Estimates, from a fitted model

For each compound: ML-estimated energy of formation [eV/atom]; ML-estimated volume modulus [GPa]
C2Fe5O15Tb3 | -2.35 149
Fe2Bi2S5 | -0.44 48.3
AlGa2 | -0.05 66
Gd5Al2Co3O15 | -3.03 195
TmBr3 | -2.16 17.3
Li2Sb4As9 | -0.17 39.7
RbHCl2 | -1.54 13.6
SnCl4 (space group P2/c, No. 13) | -1.07 8.3
Be2Fe3F13 | -2.83 26.5
Y14O20(TeO4) | -3.73 154
BrO2 | 0.04 16.0
Y4N2O3 | -3.02 141
Os3N | 0.10 378
MoSi (space group I41/amd, No. 141) | -0.41 224
Ba2Cu3As2O2 | -1.29 65
K2ZnO2 | -1.60 48.4
NiSn2 | -0.24 96
Li15Al4 | -0.10 21.3
Ta8N | -0.32 226
GaCl | -0.92 17.6
Y10Mo | -0.05 43.5
MnIrO4 | -1.33 268
HfRu3 | -0.34 237
YRu2 | -0.26 174
SnCa3 | -0.57 32.1
CoOF | -1.60 83
Al2GeO5 | -2.93 155
Cs2RbTmCl6 | -2.50 18.1
ZrCu2 | -0.17 123
Sr3N2 | -0.70 61
MnO2.16Li0.0096H0.3104 | -1.77 102
BaWO3 | -2.59 189